Estimates, from a fitted model

Table. ML-estimated Vickers hardness [gigapascals].
BaCeAgS<sub>3</sub> = 2.16
Ge<sub>0.93</sub>Sn<sub>0.07</sub> = 6.0
Sn<sub>0.9671</sub>Si<sub>0.0299</sub>Se = 0.70
NiCo2 = 1.46
Co<sub>0.9</sub>Mn<sub>0.1</sub>Ir (No. 123) = 3.18
Dy5VGeH4 = 5.2
Tl<sub>4</sub>PbRe<sub>3</sub> = 2.28
Ba<sub>9</sub>Hf<sub>3</sub>Ge<sub>2</sub>Se<sub>19</sub> = 2.66
V<sub>0.78</sub>Ge<sub>3.22</sub> = 5.8
Se<sub>3</sub>Y<sub>2</sub> (No. 12) = 2.70
NaAlZn<sub>2</sub>S<sub>3.88</sub>O<sub>0.12</sub> (No. 121) = 2.71
Co<sub>0.6</sub>Ni<sub>0.44</sub>Si<sub>1.93</sub> = 11.1
CuSbPbS₀.₅₇Se₂.₄₃ = 1.13
Mo<sub>0.7</sub>Rh<sub>0.3</sub> = 6.3
Ti<sub>1.015</sub>S<sub>1.85</sub>O<sub>0.15</sub> = 2.05
Cr0.5FeGeNi1.5 = 4.11
YbF<sub>1.83</sub>Cl<sub>0.05</sub> = 3.96
Cd<sub>0.12</sub>Cu<sub>10</sub>Hg<sub>1.88</sub>Sb<sub>4</sub>S<sub>13</sub> = 2.04
HfN<sub>5</sub>NbNiTaV = 15.8
Ca3Tl2S6 = 1.74
TiPt4 = 3.51
K<sub>2</sub>ZnAg<sub>4</sub>S<sub>4</sub> = 0.98
SmMnGeO<sub>7</sub> = 6.3
Yb0.85Lu0.15 (P63/mmc) = 0.321